Estimates, from a fitted model

Right, the ML-estimated linear thermal expansion coefficient of NaHf₃ZrInO₁₀ is 7.9 ppm/°C.
Right, the ML-estimated linear thermal expansion coefficient of PdNi₄ is 10.4 ppm/°C.